According to ML-r2SCAN, PtP3 in Im-3 has a bulk elastic modulus of 145 GPa.
At the ML-r2SCAN+U level, Na2NiO2 in Immm shows a bulk elastic modulus of 81 GPa.
At the ML-PBEsol level, AlSnBi in P-4m2 shows a bulk elastic modulus of 43.1 GPa.
At the ML-r2SCAN level, Y2Cu2In in P4/mbm shows a bulk elastic modulus of 78 GPa.